These calculated values have been blurred a little, so none is exact

[approximate HSE06] o-HfO2 in Pca21, N substituting for O paired with Sc on the Hf site: energy released by the reaction N_O(+2) + Sc_Hf(-1) → N_O–Sc_Hf(+1) = 0.9 eV